Learned estimates of DFT results for materials that may not exist (not simulated directly):

[ML-r2SCAN+rVV10] Mg4TeSe3 (space group I4/mcm), at 300 K: lattice thermal conductivity along the c axis = 4 W m-1 K-1
[ML-r2SCAN] Bi2WSeO9 (space group P21, No. 4), at T = 300 K: lattice thermal conductivity along the c axis = 1.3 W m-1 K-1
[ML-r2SCAN+rVV10] CdSe (space group P63mc, No. 186), at T = 300 K: lattice thermal conductivity along the c axis = 5 W m-1 K-1
[ML-r2SCAN] Ba5Ru2O10 (space group P63/mmc), at 300 K: lattice thermal conductivity along the c axis = 1.5 W m-1 K-1
[ML-r2SCAN] Ho6IrO12 (space group R-3, No. 148), at T = 300 K: lattice thermal conductivity along the c axis = 5 W m-1 K-1
[ML-r2SCAN] K3Bi(O2)4 (space group I-42m, No. 121), at T = 300 K: lattice thermal conductivity along the c axis = 0.8 W m-1 K-1
[ML-r2SCAN] Y2O2Se (space group P-3m1, No. 164), at T = 300 K: lattice thermal conductivity along the c axis = 12 W m-1 K-1
[ML-r2SCAN] Ba2MgRh6O12 (space group R-3c, No. 167), at T = 300 K: lattice thermal conductivity along the c axis = 6 W m-1 K-1